{"formula": "Mn2GaMoRh6W2", "sg": "P4/mmm", "xc": "ML-r²SCAN", "longitudinal elastic wave velocity (vl) [km/s]": 5.70}
{"formula": "CaYFe₂Ga₄", "sg": "Amm2, no. 38", "xc": "ML-r²SCAN", "longitudinal elastic wave velocity (vl) [km/s]": 4.73}
{"formula": "Ca₂RhGa₃", "sg": "P6₃/mmc, no. 194", "xc": "ML-r²SCAN", "longitudinal elastic wave velocity (vl) [km/s]": 5.08}
{"formula": "La₃Ti₄Ga₄", "sg": "I4̄3m, no. 217", "xc": "ML-r²SCAN", "longitudinal elastic wave velocity (vl) [km/s]": 4.58}
{"formula": "Al₄V₂O₁₁", "sg": "P1̄, no. 2", "xc": "ML-r²SCAN", "longitudinal elastic wave velocity (vl) [km/s]": 8.21}
{"formula": "SrAu₂Ni₂", "sg": "P4/nmm, no. 129", "xc": "ML-r²SCAN", "longitudinal elastic wave velocity (vl) [km/s]": 3.61}
{"formula": "NbCoNiZn", "sg": "I-4m2", "xc": "ML-r²SCAN", "longitudinal elastic wave velocity (vl) [km/s]": 5.66}
{"formula": "Pd3Cu", "sg": "Pm-3m", "xc": "ML-r²SCAN", "longitudinal elastic wave velocity (vl) [km/s]": 4.72}
{"formula": "CoNiPdIr", "sg": "I4̄m2, no. 119", "xc": "ML-r²SCAN", "longitudinal elastic wave velocity (vl) [km/s]": 5.19}
{"formula": "Hf₃Al", "sg": "I4̄2d, no. 122", "xc": "ML-r²SCAN", "longitudinal elastic wave velocity (vl) [km/s]": 4.12}
{"formula": "Mg₂SbCd", "sg": "P6₃/mmc, no. 194", "xc": "ML-r²SCAN", "longitudinal elastic wave velocity (vl) [km/s]": 3.69}
{"formula": "Co₅SiO", "sg": "P4/mmm, no. 123", "xc": "ML-r²SCAN", "longitudinal elastic wave velocity (vl) [km/s]": 6.31}
{"formula": "Ga₂GeRh₉", "sg": "P1, no. 1", "xc": "ML-r²SCAN", "longitudinal elastic wave velocity (vl) [km/s]": 5.67}
{"formula": "Zn₂P₂Se₆", "sg": "R3̄, no. 148", "xc": "ML-r²SCAN+rVV10", "longitudinal elastic wave velocity (vl) [km/s]": 3.41}
{"formula": "La₂Y₂Sn₈Pd", "sg": "Pmm2, no. 25", "xc": "ML-r²SCAN", "longitudinal elastic wave velocity (vl) [km/s]": 3.92}
{"formula": "Ba₄ZnIn₂AsN₂", "sg": "C2/m, no. 12", "xc": "ML-r²SCAN+rVV10", "longitudinal elastic wave velocity (vl) [km/s]": 3.33}
{"formula": "ScHfSb", "sg": "P4/mmm, no. 123", "xc": "ML-r²SCAN", "longitudinal elastic wave velocity (vl) [km/s]": 4.27}
{"formula": "SrCa(CO₃)₂", "sg": "R3̄, no. 148", "xc": "ML-r²SCAN", "longitudinal elastic wave velocity (vl) [km/s]": 5.99}
{"formula": "CaYCuFeO₅", "sg": "P4mm, no. 99", "xc": "ML-r²SCAN+U", "longitudinal elastic wave velocity (vl) [km/s]": 6.62}
{"formula": "Na5TlS4", "sg": "P21/m", "xc": "ML-r²SCAN", "longitudinal elastic wave velocity (vl) [km/s]": 3.67}
{"formula": "Ti4AlMg", "sg": "C2/m", "xc": "ML-r²SCAN", "longitudinal elastic wave velocity (vl) [km/s]": 6.70}
{"formula": "CaY₇Mg₂Mn₄", "sg": "P4̄3m, no. 215", "xc": "ML-r²SCAN", "longitudinal elastic wave velocity (vl) [km/s]": 4.35}
{"formula": "Li2V2CuSi3", "sg": "I4/mcm", "xc": "ML-r²SCAN", "longitudinal elastic wave velocity (vl) [km/s]": 7.11}
{"formula": "TiTa3In2C2", "sg": "P3m1", "xc": "ML-r²SCAN", "longitudinal elastic wave velocity (vl) [km/s]": 5.32}